These calculated values have been blurred a little, so none is exact

Formula, Symmetry, System, Theory, Remark, Result
cubic Sc2O3, -, F_O–Mg_Sc complex, approximate HSE06, -, E_CBM - E(+/0) 4.65 eV
C, Fd-3m, P on C's site next to interstitial H, approximate HSE06, P_C–H_i(+2) is lower with its parts further apart, E_CBM - E(2+/+) 4.12 eV
monoclinic Ga2O3, -, Li_Ga–Li_Ga complex, approximate HSE06, the host may rearrange around Li_Ga–Li_Ga(+1), E(+/0) - E_VBM 1.19 eV
monoclinic HfZrO4, Pc, "Ga_Hf–N_O complex, ordered alloy phase", approximate HSE06, -, E_b for Ga_Hf′ + N_O′ -> (Ga_Hf–N_O)′′ (positive means attraction) 0.14 eV
Si, -, Sn_Si–N_i complex, approximate HSE06, -, E_b for Sn_Si^{×} + N_i^{•} -> (Sn_Si–N_i)^{•} (positive means attraction) 0.43 eV
wurtzite GaN, P63mc, C on Ga's site next to Ca on Ga's site, approximate HSE06, -, E_b for neutral defects (positive means attraction) 4.18 eV
BN, F-43m, C on B's site next to interstitial H, approximate HSE06, -, E(+/0) - E_VBM 2.73 eV
4H-SiC, -, complex of an As atom occupying a Si lattice site and a vanadium atom occupying a Si lattice site, approximate HSE06, -, E_b for neutral defects (positive means attraction) 1.8 eV